Rough figures, taken from calculations and perturbed at random

1. AlN in P63mc, 0 state of interstitially diffusing S, wurtzite: approximate HSE06 energy barrier for diffusion (excluding formation) (in all three dimensions) 1.15 eV
2. B3 AlAs, Be on Al's site next to O on As's site: approximate HSE06 binding energy of the neutral pair 2.95 eV
3. 4H-SiC, complex of substitutional Al on the Si sublattice and the C vacancy: approximate HSE06 energy released by the reaction Al_Si(-1) + v_C(-1) → Al_Si–v_C(-2) 0.6 eV
4. rock-salt MgO, first-neighbour pair formed by a single Ga atom replacing Mg and F at a site normally held by O: approximate HSE06 (+2/0) level measured from the valence band maximum 4.31 eV
5. rhombohedral LiTaO3, Si_i(+4): approximate HSE06 kinetic barrier to long-range diffusion (in all three dimensions) 1.96 eV
6. hexagonal GaN, S substituting for N next to a single N interstitial: approximate HSE06 complex binding energy with E_F at the conduction band's bottom 0.96 eV
7. zinc-blende GaAs, mobile interstitial Zn in the 0 charge state: approximate HSE06 migration barrier (in all three dimensions) 1.4 eV
8. rhombohedral LaAlO3, nearest-neighbor pair of substitutional Sr on the La sublattice and Si replacing an Al atom: approximate HSE06 pair binding energy (Si_Al(+1) + Sr_La(-1) → Si_Al–Sr_La(0)) 0.25 eV
9. monoclinic HfO2, N at an O site paired with an extra, interstitial Li atom: approximate HSE06 +2/0 charge-state transition energy above the VBM 1.55 eV
10. zircon-type HfSiO4, Ti_Hf substitution paired with a Hf vacancy: approximate HSE06 0/-2 level relative to the VBM 1.53 eV
11. fluorite-type CaF2 in Fm-3m, migration of the vanadium interstitial, charge state +2, unpaired electrons: 3: approximate HSE06 (remark: r2SCAN's barrier changed by -0.35 eV from the smaller supercell to the larger, so it may not be converged in the cell's size) migration barrier for 3D percolation 2.92 eV
12. monoclinic ZrO2 in P21/c, N-on-O substitution and Sc substituting for Zr side by side: approximate HSE06 (remark: N_O–Sc_Zr(+4) may not be converged) stabilization energy of the pair in N_O(+5) + Sc_Zr(-1) → N_O–Sc_Zr(+4) 1.7 eV
13. monoclinic Ga2O3, Al replacing a Ga atom paired with Zn replacing a Ga atom: approximate HSE06 neutral-state association energy 0.64 eV
14. bulk hexagonal BN, C replacing a B atom paired with a C_B substitution: approximate HSE06 thermodynamic +2/+1 level above the valence band 1.68 eV
15. anatase TiO2, N substituting for O immediately neighbouring substitutional Al on the Ti site: approximate HSE06 (remark: the host may rearrange around Al_Ti–N_O(0)) binding energy with pair and constituents neutral 1.59 eV
16. α-quartz SiO2 in P3221, nearest-neighbour pair of the F-on-O substitution and one As atom in place of a host Si atom: approximate HSE06 binding energy for E_F pinned at mid-gap 3.23 eV
17. HfZrO4 in Pc, F on O's site next to La on Zr's site, an ordered alloy: approximate HSE06 (remark: F_O–La_Zr(-2) has rearranged away from the named sites; the host may rearrange around F_O–La_Zr(-2)) ε(0/-2) referenced to the valence band edge 5.16 eV
18. zinc-blende InP, substitutional Mg on the In sublattice next to a H_i interstitial: approximate HSE06 binding energy when E_F lies at the conduction band's bottom 0.68 eV
19. silicon, selenium on the silicon site beside boron on the silicon site: approximate HSE06 distance of the +1/0 level below the conduction band 0.52 eV
20. tungstenite (WS2) in P63/mmc, Cl_S-N_S pair: approximate HSE06 binding energy (attraction positive) for Cl_S(+1) + N_S(-1) → Cl_S–N_S(0) 0.95 eV
21. WSe2 in P63/mmc, diffusing Ag interstitials in charge state +1, bulk 2H: approximate HSE06 kinetic barrier to long-range diffusion (within the (0 0 1) plane) 1.14 eV
22. β-Si3N4, P_Si-V_Si complex: approximate HSE06 (remark: the host may rearrange around P_Si–v_Si(+1); P_Si–v_Si can rearrange into a lower defect; v_Si can rearrange into a lower defect) binding energy of the complex formed via P_Si(+1) + v_Si(0) → P_Si–v_Si(+1) 0.53 eV
23. Nb in Im-3m, Zn hopping via vacancies, bcc, on Nb's site, paired with a vacancy of Nb: approximate r2SCAN migration barrier (in all three dimensions) 0.53 eV
24. zinc-blende ZnSe, Cl_Se-V_Zn complex: approximate HSE06 binding energy with pair and constituents neutral 2.66 eV